Machine-learning estimates, not calculations

- CdTe (F-43m), Ca_int in the +2 charge state, zinc-blende: ML-r2SCAN kinetic barrier to long-range diffusion 0.97 eV
- β-Si3N4, substitutional P on the Si site directly beside substitutional Se on the N site: ML-HSE06 binding energy of the -4 complex 1.24 eV
- zinc-blende SiGe, H_Si-K_i complex, an ordered alloy: ML-predicted HSE06 pair binding energy (H_Si(-3) + K_i(+1) → H_Si–K_i(-2)) 1.43 eV
- monoclinic HfO2 (P21/c), F-on-O substitution with one Cu atom in an interstitial position as its nearest neighbour: ML-estimated HSE06 pair binding energy at total charge +2 -0.09 eV
- α-quartz GeO2 (P3121), nearest-neighbor pair of substitutional Hf on the Ge sublattice and a Cu_Ge substitution: estimated HSE06 pair binding energy (Cu_Ge(0) + Hf_Ge(0) → Cu_Ge–Hf_Ge(0)) 0.7 eV
- 2H-WSe2 (P63/mmc), one Sc atom in place of a host W atom with a vacancy on the Se sublattice as its nearest neighbour: ML-predicted HSE06 (remark: shallow levels aren't counted) thermodynamic +1/0 level above the valence band 0.29 eV
- rock-salt TiN, Cu_N–V_N pair: surrogate r2SCAN migration barrier 3.31 eV
- bixbyite In2O3, vacancy of O next to interstitial C: estimated HSE06 fixed-charge binding energy (q = +4) -0.53 eV